Estimated by a model fitted to DFT

P63/mmc Tm(10-11) on Fm-3m CaO(100) was studied in ML-r2SCAN+rVV10 (remark: this method failed a lab check: work of separation), where its work of interfacial separation equals 1.2 J/m².

Within ML-r2SCAN+rVV10, NbIr(101) on top of AuZn(110) is found to have a work of interfacial separation of 3.27 J/m².

Within ML-r2SCAN+rVV10, P63/mmc V2GaC(0001) on P42/mnm MoO2(001) is found to have a work of interfacial separation of 3.74 J/m².

P63/mmc Ti2GaC(0001) on Pnma SrRuO3(100) was studied in ML-r2SCAN+rVV10, where its work of interfacial separation equals 4 J/m².

Cmcm NbB(111) on Pnna BiNbO4(010) was studied in ML-r2SCAN+rVV10 (remark: this method failed a lab check: work of separation), where its work of interfacial separation equals 1.32 J/m².

Mo3B2(201) on top of Zr(0001) was studied in ML-r2SCAN+rVV10, where its work of interfacial separation equals 4.67 J/m².

Within ML-r2SCAN+rVV10, Ag(001) in contact with rutile-type GeO2(101) (remark: this method failed a lab check: a work of adhesion's change between two substrates) is found to have a work of separation (WoS) of 1.22 J/m².

Within ML-r2SCAN+rVV10, α-W(110) on top of LaCuOSe(102) (remark: this method failed a lab check: work of separation) is found to have a work of interfacial separation of 1.67 J/m².

Pnnm Zr2Se(100) on Fm-3m Ac(111) was studied in ML-r2SCAN+rVV10, where its work of interfacial separation equals 1.7 J/m².

Within ML-r2SCAN+rVV10, B13C2(0001) on top of Hf3Al3C5(0001) is found to have a work of interfacial separation of 3.19 J/m².

La2O2S(01-11) on top of MgSiAs2(110) was studied in ML-r2SCAN+rVV10, where its work of interfacial separation equals 0.76 J/m².

I4/m Nb5Te4(100) on P-6m2 TaN(10-11) was studied in ML-r2SCAN+rVV10, where its work of interfacial separation equals 1.81 J/m².